Surrogate-model predictions

- Cu3NbS4(110) (P-43m) covered by Pd2B(101) (Pnnm): ML-estimated r2SCAN+rVV10 (remark: this method failed a lab check: work of separation) W_sep 1.23 J m⁻²
- Fd-3m Mg2GeO4(111) on P-3m1 Ba5Nb4O15(0001): ML-estimated r2SCAN+rVV10 W_sep 2.02 J m⁻²
- I-4 Zr3Te(110) on P-42m AgIn5Se8(001): ML-estimated r2SCAN+rVV10 (remark: this method failed a lab check: work of separation) W_sep 3.2 J m⁻²
- Fm-3m K2Te(110) on I-42d CuGaS2(101): ML-estimated r2SCAN+rVV10 W_sep 0.69 J m⁻²
- Pm-3m TmAu(100) on Cmcm CrB(111): ML-estimated r2SCAN+rVV10 W_sep 3.35 J m⁻²
- Cr2O3(0001) (R-3c) covered by Ca3VN3(010) (Cmcm): ML-estimated r2SCAN+rVV10 W_sep 2.84 J m⁻²
- Pm-3m LaPb3(111) on P4/nmm InBi(001): ML-estimated r2SCAN+rVV10 W_sep 0.69 J m⁻²
- Im-3m W(111) on Fm-3m AgCl(110): ML-estimated r2SCAN+rVV10 (remark: this method failed a lab check: work of separation) W_sep 2.23 J m⁻²
- YIr2(111) (Fd-3m) covered by PtGe2(101) (Pnnm): ML-estimated r2SCAN+rVV10 W_sep 3.2 J m⁻²
- Os(0001) coating on anti-anatase-structured Mo2N(100): ML-estimated r2SCAN+rVV10 (remark: this method has passed no lab check, and failed one on pairs that react) W_sep 4.39 J m⁻²
- Ce(111) coating on δ-MoN-structured MoN(10−11): ML-estimated r2SCAN+rVV10 (remark: this method has passed no lab check, and failed one on pairs that react) W_sep 3.45 J m⁻²
- Pb(100) (Fm-3m) covered by TiGa3(112) (I4/mmm): ML-estimated r2SCAN+rVV10 W_sep 1.26 J m⁻²
- Ta(110) on B-ended TaB2(0001) (aluminium diboride structure): ML-estimated r2SCAN+rVV10 (remark: this method has passed no lab check, and failed one on pairs that react) W_sep 6.3 J m⁻²
- I4/mmm Bi2O2Te(101) on I4/mmm Pr2O2Te(101): ML-estimated r2SCAN+rVV10 W_sep 1.28 J m⁻²
- Ba5Ta4O15(0001) (P-3m1) covered by InTe(111) (Fm-3m): ML-estimated r2SCAN+rVV10 (remark: this method failed a lab check: work of separation) W_sep 0.36 J m⁻²
- Na2Te(110) (Fm-3m) covered by CuAl(11-2) (C2/m): ML-estimated r2SCAN+rVV10 (remark: this method failed a lab check: work of separation) W_sep 0.8 J m⁻²